AlPdBa2 (R3m, No. 160), (10-17) surface | ML-DFT-r2SCAN | WF: 2.47 eV
InZn2KSe4 (Pmn21, No. 31) | ML-r2SCAN+rVV10 | predicted band-gap energy: 1.66 eV
1L-PbI2 supported on indium(001) | ML-r2SCAN+rVV10 with HSE06 band edges (remark: this method failed a lab check) | φBn: -0.20 eV
Zn6SrBa3S10 (C2/m, No. 12) | ML-DFT-r2SCAN | B0: 51.1 GPa
non-crystalline Ti29Se34Te37 | ML-r2SCAN+rVV10 (remark: a learned potential made the glass) | density: 4.92 g/cm^3
a-As11La89 | ML-r2SCAN+rVV10 (remark: a learned potential made the glass) | Young's modulus: 30.4 GPa
Nb2Sr4O9 (P-3c1, No. 165) | ML-DFT-r2SCAN | high-frequency dielectric constant: 3.68
disilicon dinitride oxide (110) on copper gallium sulfide (110) | ML-r2SCAN+rVV10 with HSE06 band edges | valence band offset of Si2N2O with respect to CuGaS2: -1.61 eV